film of VPt2 on GaAs (001) by ML-r2SCAN -> specific interface energy γi 0.90 J/m²
ScH2 on CdZnTe2(001) by ML-r2SCAN -> specific interface energy γi 0.04 J/m²
HfAl3 on O-terminated diamond(110) by ML-r2SCAN -> specific interface energy γi -3.32 J/m²
film of Pt2Si on InP (110) by ML-r2SCAN -> specific interface energy γi 0.75 J/m²
film of HfW2 on H-terminated diamond (110) by ML-r2SCAN -> specific interface energy γi 1.99 J/m²
YIn on O-terminated diamond(001) by ML-r2SCAN -> specific interface energy γi -6.30 J/m²
film of ZrOs on AlSb (001) by ML-r2SCAN -> specific interface energy γi 0.75 J/m²
NbNi3 on c-BN(001) by ML-r2SCAN -> specific interface energy γi 3.89 J/m²
film of PdSn4 on CdS (10-10) by ML-r2SCAN -> specific interface energy γi 0.54 J/m²
film of Ir on O-terminated diamond (111) by ML-r2SCAN -> specific interface energy γi 0.42 J/m²
film of OsB2 on GaP (110) by ML-r2SCAN -> specific interface energy γi 1.56 J/m²
film of ZrIr2 on Si (001) by ML-r2SCAN -> specific interface energy γi -0.02 J/m²
film of ZrCu5 on SiGe (110) by ML-r2SCAN -> specific interface energy γi 0.46 J/m²
film of Ti5Si3 on InP (001) by ML-r2SCAN -> specific interface energy γi 0.04 J/m²
film of NiBi2 on AlP (001) by ML-r2SCAN -> specific interface energy γi 0.73 J/m²
film of Mo2N on AlGaN2 (10-10) by ML-r2SCAN -> specific interface energy γi 1.78 J/m²
Ta3B4 on SiGe(001) by ML-r2SCAN -> specific interface energy γi 1.70 J/m²
Ti3SiC2 on N-terminated diamond(111) by ML-r2SCAN -> specific interface energy γi 1.64 J/m²
PtSn2 on Si(001) by ML-r2SCAN -> specific interface energy γi 0.64 J/m²
film of PtPb4 on AlAs (001) by ML-r2SCAN -> specific interface energy γi 0.74 J/m²
film of Ti3Pd5 on ZnO (0001) by ML-r2SCAN -> specific interface energy γi -1.52 J/m²
film of Tm on AlGaAs2 (001) by ML-r2SCAN -> specific interface energy γi -2.94 J/m²
film of Fe3Si on GaAs (001) by ML-r2SCAN -> specific interface energy γi 2.12 J/m²
Ta on AlGaN2(10-10) by ML-r2SCAN -> specific interface energy γi 0.42 J/m²